Approximate values from a learned model for possibly hypothetical materials (not first-principles results)

At the ML-r2SCAN level, GaTa (Cmcm) shows a lowest plasmon excitation energy of 19.2 eV.

At the ML-r2SCAN level, Al24Ca2Ni3Pd6Sr3 (P21) shows a root-mean-square Fermi velocity of 5.44 ×10⁵ m/s.